1. GaSr2O (P21/m): ML-DFT-r2SCAN 633 nm reflectance 44 %
2. MgPtCu2 (I-4m2): ML-DFT-r2SCAN 633 nm reflectance 66 %
3. La5Fe2Si4B10Ir (Pbam): ML-DFT-r2SCAN 633 nm reflectance 48 %
4. Pt2Sr2Ge (C2/c): ML-DFT-r2SCAN 633 nm reflectance 51 %